However they are worded, all statements below give machine-learned estimates of the named method's results, not calculations or measurements. Some random noise has been added.

Property: neutral complex binding energy; system: an extra Mo atom on the monolayer with a single Y atom replacing W as its nearest neighbour in monolayer WS2; ML-HSE06 value: 1.5 eV.
For a system consisting of Bi substituting for O paired with the Ta_i defect at nearest-neighbour distance in InGaZnO4 (P2/m), the ML-HSE06 pair binding strength (energy by which the neutral pair lies below its separate neutral constituents) is 1.3 eV.
The work of separation that ML-r2SCAN+rVV10 assigns to an overlayer of Mo(110) on thortveitite-type Y2Si2O7(110) with 10.1 P atoms per square nanometre at the buried interface (remark: this method failed a lab check: a work of adhesion's change between two substrates) is 0.7 J/m².
System: Cl at an interstitial site at the junction of NiSi2 and Ge(110) (remark: an idealized interface); functional: ML-r2SCAN; interfacial dopant segregation energy: -1.6 eV.
At the ML-r2SCAN level, the bulk-to-interface transfer energy (dopant energy at the best interface site minus that in the semiconductor) for Al occupying one Si site at an interface site in the GdSi2/Si(110) stack (remark: an idealized interface) is about -0.6 eV.
For reference, the ML-HSE06 defect binding energy (pair and separate parts all uncharged, positive means bound) for Se on the O sublattice and the Bi-on-O substitution side by side in HfZrO4 (Pc) is 1.28 eV.
With exchange and correlation described by ML-HSE06, the binding energy for a pair of adjacent defects in ZnS comprising the Mo_Zn substitutional defect and As occupying one Zn site (remark: all defects neutral) is 2.04 eV.
Estimated binding energy (neutral pair relative to its separate neutral parts, positive if bound) for an extra W atom between lattice sites immediately neighbouring substitutional W on the Si site in silicon (ML-HSE06): about 2.1 eV.
The entry for the first-neighbour pair formed by a single Ag atom replacing Mo and a vacancy on the Mo sublattice in monolayer MoSe2 (remark: all defects neutral) records the ML-HSE06 pair binding energy as about 1.27 eV.
ML-HSE06 defect-pair binding energy for the 1NN complex of an interstitial Al atom with interstitial Sc in Y2O3 (Ia-3) (remark: all defects neutral): 0.1 eV.
Our ML-HSE06 estimate of the pair binding energy (neutral charge states, negative if unbound) for an interstitial B atom next to the Zr_i defect in α-Al2O3 is 2.28 eV.
The short answer is that the ML-HSE06 binding energy (cost of moving the two defects far apart, all species neutral) for a pair of adjacent defects in hexagonal La2O3 comprising one Zr atom in an interstitial position and one Be atom in place of a host La atom is 6.57 eV.
[ML-r2SCAN] The interfacial work of separation for an interface holding a sheet density of 1.0e15 O atoms per cm² between Au(001) and MgO(001) (rock salt structure) (remark: not checked against measurements) is 0.33 J/m².
ML-r2SCAN | a film of Sn(100) on MoO2(-101) (tugarinovite structure) with an amount of H equivalent to 1/2 ML at the interface (remark: not checked against measurements) | relaxed separation energy per unit area | about 0.1 J/m2
If you need the energy of segregation (dopant at the optimal interface site minus dopant in the semiconductor) for the Na_i defect at the interface of Si(110) with an overlayer of Pb (fcc) (remark: an idealized interface), ML-r2SCAN gives -1.6 eV.
ML-HSE06 predicts the neutral binding energy (referenced to the two isolated neutral defects, positive if pairing is favoured) for N occupying one O site directly beside one Se atom in place of a host O atom in rutile TiO2 to be 0.87 eV.
The predicted relaxed separation energy per unit area for Ni(111)/N-ended ε-Fe2N-type Ta2N(-12-11) with S impurities at 1.3e15 cm⁻² between film and substrate (remark: this method has passed no lab check, and failed one on pairs that react), using ML-r2SCAN+rVV10, is about 2.5 J/m2.
